Machine-learning estimates, not calculations

At the surrogate r2SCAN+rVV10 level, orthorhombic K₂SO₄ (001) on a trigonal BaMg₂Sb₂ (10-11) substrate shows a W_sep of 0.41 J/m^2.